EuIrSi$_{3}$ (No. 107) | ML-r2SCAN | relative change in magnetic moment per unit volumetric strain, (dM/M)/(dV/V): 0.03
Ho2FeBPt7 (R-3m) | ML-r2SCAN (remark: 4f moments left out) | relative change in magnetic moment per unit volumetric strain, (dM/M)/(dV/V): 0.42